Output of a DFT surrogate for real and hypothetical materials (not first-principles results).

Calculations on RaLaGd2Cu2TaO10 (P-1) with ML-r2SCAN+U, with HSE06's ε∞ yield a static relative permittivity of 29.

Calculations on ordered Na₁.₅Rb₀.₅MoO₄ (R-3m) with ML-r2SCAN yield an incompressibility of 41 GPa.

Calculations on Ta₂BaN₄ (Cc) with ML-HSE06 yield a high-frequency dielectric constant ε_∞ of 4.9.

With ML-r2SCAN, we obtain for ordered ZrGe₀.₁₂₅Si₀.₈₇₅ (C2) a shear modulus μ of 97 GPa.

Calculations on an Ag₃In/AlGaAs₂(001) Schottky contact with ML-r2SCAN with HSE06 band edges (remark: this method failed a lab check) yield an n-type Schottky barrier height of 1.2 eV.

Calculations on bilayer MgGa2Se4 with ML-r2SCAN+rVV10 (remark: this method failed a lab check) yield an ideal work of separation of 0.25 J m-2.

With ML-r2SCAN+rVV10, we obtain for BaSb₂Cl₁₂ (P1) an E_form of -1.4 eV atom⁻¹.

Calculations on the (100) surface of LiAl2AsTe2 (I-4m2) with ML-r2SCAN yield an energy of adsorption of H₂O (r²SCAN meta-GGA) of -1.2 eV.

Calculations on CoS₂(100)/NaCl(100) with ML-r2SCAN+rVV10 with HSE06 band edges (remark: this method failed a lab check) yield an n-type Schottky barrier height of 3.6 eV.

Calculations on the Rh(111)–NaTaO₃(120) interface with ML-r2SCAN+rVV10 (remark: this method failed a lab check) yield a work of separation W_sep of 1.0 J m-2.

Calculations on Li₂Hf₃O₈ (P-1) with ML-r2SCAN0 (remark: without LO-TO splitting) yield a highest Γ-point phonon frequency of 963 cm⁻¹.

With ML-PBEsol+U, we obtain for ScAg₂F₅ (P2₁) a static relative permittivity of 10.